Surrogate-model predictions

We ran ML-estimated r2SCAN+rVV10 on P21/c TaON(100) on C2/c ZnSiO3(110) and found that its interfacial work of separation is 1.3 J/m2. We ran ML-estimated r2SCAN+rVV10 on a film of Ti(0001) on VC(110) (remark: this method has passed no lab check, and failed one on pairs that react) and found that its interfacial work of separation is 5.9 J/m2. We ran ML-estimated r2SCAN+rVV10 on NbPd$_3$(001) (I4/mmm) on an YbIn(111) (Pm-3m) substrate and found that its interfacial work of separation is 2.9 J/m2. When Cu(111) (Fm-3m) on a Nb$_3$Au(111) (Pm-3n) substrate is calculated with ML-estimated r2SCAN+rVV10, the interfacial work of separation is 3.5 J/m2. We ran ML-estimated r2SCAN+rVV10 on CuInSe$_2$(110) (I-42d) on a SrTiO$_3$(100) (Pm-3m) substrate and found that its interfacial work of separation is 0.7 J/m2. We ran ML-estimated r2SCAN+rVV10 on Co(100) (Fm-3m) on a Co$_3$O$_4$(100) (Fd-3m) substrate (remark: this method failed a lab check: work of separation) and found that its interfacial work of separation is 3.3 J/m2. When Pd$_2$Si(10-10) (P-62m) on a CuTe(001) (Pmmn) substrate is calculated with ML-estimated r2SCAN+rVV10, the interfacial work of separation is 0.9 J/m2. We ran ML-estimated r2SCAN+rVV10 on ZrAl$_3$(101) (I4/mmm) on an YSi(010) (Cmcm) substrate and found that its interfacial work of separation is 2 J/m2.